Surrogate-model predictions

lutetium titanate (100) covered by tungsten monoboride (001) was studied in surrogate r2SCAN+rVV10 (remark: this method failed a lab check: work of separation), where its work of separation equals 1.2 J/m².
boron subarsenide (0001) covered by CaZnF₄(101) was studied in surrogate r2SCAN+rVV10, where its work of separation equals 2 J/m².
Within surrogate r2SCAN+rVV10, germanium monosulfide (100) covered by niobium(110) (remark: this method failed a lab check: work of separation) is found to have a work of separation of 3 J/m².
tantalum(110) deposited on rock salt-structured niobium carbide (001) was studied in surrogate r2SCAN+rVV10 (remark: this method has passed no lab check, and failed one on pairs that react), where its work of separation equals 3.9 J/m².
Within surrogate r2SCAN+rVV10, iridium oxide (101) covered by pentavanadium trisilicide (101) is found to have a work of separation of 5 J/m².
Within surrogate r2SCAN+rVV10, tantalum nitride (10-10) [P-6m2] covered by tungsten mononitride (10-10) is found to have a work of separation of 3.2 J/m².
lithium selenide (110) covered by yttrium monosilicide (111) was studied in surrogate r2SCAN+rVV10 (remark: this method failed a lab check: work of separation), where its work of separation equals 0.7 J/m².
Pm-3m LaPb3(110) on Pm-3m FeNi3(110) was studied in surrogate r2SCAN+rVV10, where its work of separation equals 2.6 J/m².
molybdenum diselenide (0001) covered by TmAu(111) was studied in surrogate r2SCAN+rVV10 (remark: this method failed a lab check: work of separation), where its work of separation equals 1.3 J/m².
Within surrogate r2SCAN+rVV10, Zr₃GeO₈(101) covered by chromium aluminum carbide (0001) (remark: this method failed a lab check: work of separation) is found to have a work of separation of 2.5 J/m².
Within surrogate r2SCAN+rVV10, polonium(100) covered by molybdenum diboride (01-12) is found to have a work of separation of 1.6 J/m².
Within surrogate r2SCAN+rVV10, gold(111) deposited on berlinite-structured aluminum phosphate (10−12) (remark: this method failed a lab check: a work of adhesion's change between two substrates) is found to have a work of separation of 0.3 J/m².
Within surrogate r2SCAN+rVV10, rhodium(001) deposited on zabuyelite-structured lithium carbonate (001) (remark: this method failed a lab check: a work of adhesion's change between two substrates) is found to have a work of separation of 0.7 J/m².
Within surrogate r2SCAN+rVV10, Ti₂GaN(10-10) covered by rhodium(110) is found to have a work of separation of 3.1 J/m².
BiCuS₂(001) covered by VRh₃(100) was studied in surrogate r2SCAN+rVV10 (remark: this method failed a lab check: work of separation), where its work of separation equals 2.6 J/m².
Within surrogate r2SCAN+rVV10, Cmcm Nb2B3(010) on Fd-3m C(110) (remark: this method failed a lab check: work of separation) is found to have a work of separation of 4.9 J/m².